| Crystal | Space group | Method | E_form (SOC) [eV atom⁻¹] |
|---|---|---|---|
| tetragonal Ba3NiBi2Sb | P4/mmm | ML-r2SCAN+rVV10 | -0.85 |
| tetragonal Pd5SnBi | P4/mmm | ML-r²SCAN | -0.32 |
| monoclinic Zn3SbIBr2 | C2/c | ML-r2SCAN+rVV10 | -0.55 |
| K2GeNp3O12 | R-3m | ML-r²SCAN | -2.71 |
| tetragonal HfBa6Al | P4/mmm | ML-r²SCAN | 0.06 |
| tetragonal Ta4NiGa | I422 | ML-r²SCAN | -0.28 |
| rhombohedral CaCoIr2Ga4 | R-3m | ML-r²SCAN | -0.44 |
| triclinic Rb4BeCr4PbO16 | P-1 | ML-r²SCAN | -2.02 |
| monoclinic Y8Pd2As | C2/m | ML-r²SCAN | -0.58 |
| Rb3AsSe3 | P63/m | ML-r²SCAN | -1.04 |
| Y9Al4Ga10Ag4Sn6 | I-4m2 | ML-r²SCAN | -0.57 |
| monoclinic CeP2O6F2 | C2/m | ML-r2SCAN+rVV10 | -2.95 |